crystal	symmetry	theory	remark	result
a-SiO$_{2}$/a-HfO$_{2}$ heterostructure with a ternary oxide interlayer of 50 cation% Dy and 50 cation% Ho	-	ML-r²SCAN	a learned potential made the glass; this method failed a lab check; the HfO2 is largely crystalline	change in threshold voltage -0.36 V
In0.8125Al0.1875As0.875P0.125/In0.3125Al0.6875As on GaAs(110)	-	ML-HSE06 with spin–orbit coupling	this method failed a lab check	conduction band offset ΔE$_{c}$ (positive if lower in In$_{0.8125}$Al$_{0.1875}$As$_{0.875}$P$_{0.125}$) 0.4 eV
interface of In$_{0.6875}$Al$_{0.3125}$As$_{0.0625}$Sb$_{0.9375}$ with In$_{0.4375}$Al$_{0.5625}$Sb, coherently strained to (001)-oriented InSb	-	ML-HSE06 with spin–orbit coupling	this method failed a lab check	valence band offset ΔE$_{v}$ (positive if lower in In$_{0.4375}$Al$_{0.5625}$Sb) 0.0 eV
Ag$_{3}$Rh$_{2}$Sn	No. 70	ML-r²SCAN	-	modulus of rigidity 44 GPa